All values below are estimates from a machine-learned model of what the named method would give, not calculations or measurements. Some random noise has been added.

The interfacial work of separation obtained with ML-estimated r2SCAN+rVV10 for the Al(111)/tugarinovite-type MoO2(010) boundary decorated with 13.7 atoms of O per square nanometre (remark: this method has passed no lab check, and failed one on pairs that react) is 3.4 J/m².
The relaxed separation work (lower of the values for leaving the impurity on the film or on the substrate) obtained with ML-estimated r2SCAN for Mo(110) on HfO2(001) (tetragonal zirconia structure) with H at a dose of 1.1e15 cm^-2 between them (remark: not checked against measurements) is 0.41 J/m².
ML-estimated r2SCAN | a film of Bi(0001) on Sc2O3(110) (bixbyite structure) with Zr at 2.12 monolayer coverage at the interface (remark: not checked against measurements) | relaxed work of separation (impurity left on the energetically preferred surface) | 1.5 J/m²
Evaluating the relaxed work of separation (impurity left on the energetically preferred surface) for NiAl(110) bonded to CrB-type TaB(111) with B at 9.0 atoms per nm² in between (remark: not checked against measurements) with ML-estimated r2SCAN gives 2.97 J/m².
Our ML-estimated r2SCAN+rVV10 estimate of the relaxed work of separation for an overlayer of La(111) on rock salt-type TiN(001) with H at a dose of 1.3e15 cm^-2 at the buried interface (remark: this method has passed no lab check, and failed one on pairs that react) is about 1.78 J/m2.
Result for Ti2N(111) (anti-rutile structure) covered first with H at a dose of 9.3e14 cm^-2 and then with Pb(001) (remark: not checked against measurements), ML-estimated r2SCAN level, relaxed separation energy per unit area: about 0.29 J/m².
With ML-estimated r2SCAN+rVV10, the interfacial work of separation (both surfaces relaxed, impurity retained by the one that binds it more strongly) for a film of Cu(001) on NiSi(011) (MnP structure) with 3.0 atoms/nm² of O at the interface (remark: this method has passed no lab check, and failed one on pairs that react) is about 2.5 J/m².
For the impurity-modified work of separation of rhombohedral perovskite-type LaAlO3(11-20) coated with Ir(001), with 1.2e15 Cl atoms per square centimetre at the boundary (remark: this method failed a lab check: a work of adhesion's change between two substrates), ML-estimated r2SCAN+rVV10 yields 1.29 J/m².
Note on the Ni(001)/LiGaO2(010) (β-NaFeO2 structure) junction incorporating an amount of H equivalent to 2/3 ML (remark: this method failed a lab check: a work of adhesion's change between two substrates): work of separation (relaxed separated slabs minus the joined interface, per unit area, with the impurity on its preferred side) with ML-estimated r2SCAN+rVV10 is about 1.4 J/m².
Next is W(110)/polar orthorhombic hafnia-type ZrO2(110) with an amount of F equivalent to 0.86 ML between film and substrate (remark: this method failed a lab check: a work of adhesion's change between two substrates), where ML-estimated r2SCAN+rVV10 puts the relaxed film-substrate work of separation at 1.4 J/m².
With the ML-estimated r2SCAN functional, the work of separation for Ag(001) bonded to ruthenium diboride-type RuB2(110) with an amount of Cl equivalent to 0.81 ML in between (remark: not checked against measurements) works out to 0.7 J/m2.
Applied to the Cu(001)/ZrO2(-111) (baddeleyite structure) interface after the addition of 4.5 atoms of B per square nanometre (remark: not checked against measurements), ML-estimated r2SCAN gives the relaxed work of adhesion as 0.7 J/m².
With the ML-estimated r2SCAN+rVV10 functional, the work of separation for Y(0001) on rock salt-type MgO(001) with F at 13.6 atoms per nm² between them (remark: this method failed a lab check: a work of adhesion's change between two substrates) works out to about 0.8 J/m².
The ML-estimated r2SCAN+rVV10 prediction for the interfacial work of separation of Ca(111) on rock salt-type TiN(110) with B impurities at 3.0e14 cm⁻² where the two meet (remark: this method has passed no lab check, and failed one on pairs that react) is 2.51 J/m².
ML-estimated r2SCAN+rVV10 | the Ru(0001)-on-fluorite-type CaF2(111) interface carrying an amount of Al equivalent to 0.92 ML (remark: this method failed a lab check: a work of adhesion's change between two substrates) | relaxed adhesion energy (work per area to split the interface, minimized over which surface keeps the impurity) | 0.5 J/m²
According to ML-estimated r2SCAN, the relaxed separation energy per unit area for Zr(0001) on La2O3(0001) (A-type sesquioxide structure) with C at an areal density of 7.5 nm^-2 where the two meet (remark: not checked against measurements) equals 1.5 J/m².
The ML-estimated r2SCAN functional places the relaxed separation work for a film of Re(0001) on baddeleyite-type ZrO2(-111) with 1/3 ML of C at the interface (remark: not checked against measurements) at 1.0 J/m².
Method: ML-estimated r2SCAN; property: relaxed adhesion energy (work per area to split the interface, minimized over which surface keeps the impurity); structure: PdCoO2(01-12) (delafossite structure) covered first with 4.6e14 Cl atoms per square centimetre and then with Ag(001) (remark: not checked against measurements); value: 0.4 J/m2.
